Machine-learning estimates, not calculations

With estimated r²SCAN, we obtain for Pd migration by the interstitial mechanism in ZnSe (space group F-43m) (zinc-blende, charge +1) a migration barrier of 0.24 eV.

With estimated HSE, we obtain for migration of the Co interstitial in zinc-blende gallium arsenide (3+ charge state) a migration barrier of 1.09 eV.

With estimated r²SCAN, we obtain for Cu migration by the vacancy mechanism in ZrN (space group Fm-3m) (rock-salt, on N's site, paired with a vacancy of N) a migration barrier of 3.55 eV.

With surrogate r²SCAN, we obtain for S migration by the interstitial mechanism in Y2O3 (space group Ia-3) (bixbyite, charge -2) a migration barrier of 1.61 eV.

With ML-estimated r²SCAN, we obtain for the Sb–vacancy pair moving on the Rh sublattice in fcc rhodium a migration barrier of 1.85 eV.

With ML-predicted r²SCAN, we obtain for Sb migration by the interstitial mechanism in LiTaO3 (space group R3c) (rhombohedral, charge +3) a migration barrier of 2.01 eV.

Calculations on migration of the Sb interstitial in corundum alumina (3+ charge state) with ML-predicted HSE yield a migration barrier of 3.16 eV.

With estimated r²SCAN, we obtain for migration of the Al interstitial in ordered zinc-blende In$_{0.5}$Ga$_{0.5}$As (1+ charge state) a migration barrier of 0.94 eV.

Calculations on the Mg–vacancy pair moving on the Si sublattice in orthorhombic nickel monosilicide with ML-predicted r²SCAN yield a migration barrier of 1.95 eV.

With ML-predicted r²SCAN, we obtain for the As–vacancy pair moving on the Ga sublattice in β-gallium oxide (3- charge state) a migration barrier of 2.62 eV.

With ML-predicted r²SCAN, we obtain for migration of the S interstitial in rhombohedral lanthanum aluminate (neutral charge state) a migration barrier of 1.25 eV.

Calculations on migration of the Be interstitial in tetragonal zirconia (2+ charge state) with ML-estimated r²SCAN yield a migration barrier of 1.05 eV.